We used a machine-learned model to estimate what the named method would give for every value below; these are not calculations or measurements. Some random noise has been added.

Method: ML-predicted HSE06; property: binding energy; structure: the nearest-neighbour configuration of a vacancy on the O sublattice and a single Ge atom replacing Sc in bixbyite Sc2O3 (remark: all defects neutral); value: about 0.6 eV.
Checked the ML-predicted r2SCAN+rVV10 relaxed interfacial work of separation for an interface holding 10.1 atoms/nm² of O between Au(111) and ReO3(110) (rhenium trioxide structure) (remark: this method has passed no lab check, and failed one on pairs that react) and got 0.4 J/m2.
Our ML-predicted r2SCAN estimate of the segregation energy (minimum dopant energy over interface sites minus its energy within the semiconductor) for an extra Fe atom between lattice sites at the interface that Ge(001) forms with Al (remark: an idealized interface) is -4.0 eV.
The defect-pair binding energy obtained with ML-predicted HSE06 for a pair of adjacent defects in Si2N2O (Cmc21) comprising the Nb_Si substitutional defect and substitutional Nb on the Si site (remark: all defects neutral) is about 1.0 eV.
ML-predicted HSE06 puts the neutral-state binding energy for the nearest-neighbour configuration of one Mn atom in place of a host Si atom and a single W interstitial in Si at about 2.41 eV.
Applied to an interstitial N atom and the Au_i defect on neighbouring sites in 4H-SiC, ML-predicted HSE06 gives the neutral complex binding energy as 1.98 eV.
With exchange and correlation described by ML-predicted r2SCAN, the dopant segregation energy (best interface site relative to the semiconductor interior, negative if the interface is preferred) for the In (body-centred tetragonal)/Si(111) interface with an extra W atom between lattice sites (remark: an idealized interface) is -0.7 eV.
For a system consisting of ZrW2 on Si(001) with C at an interstitial site at the interface (remark: an idealized interface), the ML-predicted r2SCAN segregation energy per dopant atom is -2.2 eV.
Q: What is the ML-predicted r2SCAN relaxed separation energy per unit area for Al3Sc(111) deposited over 9.1e14 N atoms per square centimetre on delafossite-type PtCoO2(01-12) (remark: not checked against measurements)? A: 2.6 J/m².
What does ML-predicted HSE06 give for the complex binding energy (sum of the two neutral formation energies minus that of the neutral pair) of Se on the O sublattice in the first coordination shell of the Si-on-O substitution in GeO2 (P42/mnm)? -0.4 eV.
For a system consisting of the V_Si defect in Si after capturing an extra vanadium atom between lattice sites (remark: all defects neutral), the ML-predicted HSE06 defect-pair binding energy is about 3.03 eV.
We consider the interface between Ag(001) and WO2(111) (tugarinovite structure) containing 10.0 atoms of Si per square nanometre (remark: this method has passed no lab check, and failed one on pairs that react), for which the ML-predicted r2SCAN+rVV10 relaxed separation work is 1.8 J/m².
The short answer is that the ML-predicted HSE06 neutral-pair binding energy for a defect pair in CdTe (F-43m) with Si at a site normally held by Te next to Ge at a site normally held by Cd is about 2.1 eV.
As for the 1NN complex of Ga substituting for Sn with the Ag interstitial in rutile SnO2 (remark: all defects neutral), the binding energy with ML-predicted HSE06 comes out at 3.0 eV.
What does ML-predicted HSE06 give for the binding energy (cost of moving the two defects far apart, all species neutral) of Cd on a host lattice site paired with substitutional F at nearest-neighbour distance in germanium? 1.9 eV.
Within the ML-predicted r2SCAN approximation, the dopant segregation energy (positive if the dopant prefers the semiconductor interior to every interface site) for a single Li interstitial at the buried interface of ErBi-covered Si(110) (remark: an idealized interface) takes the value about -0.5 eV.
Note that the ML-predicted r2SCAN+rVV10 relaxed separation work (lower of the values for leaving the impurity on the film or on the substrate) for the Ag(111)/ZrO2(001) (tetragonal zirconia structure) interface after the addition of S at 13.9 atoms per nm² (remark: this method failed a lab check: a work of adhesion's change between two substrates) is 0.5 J/m².
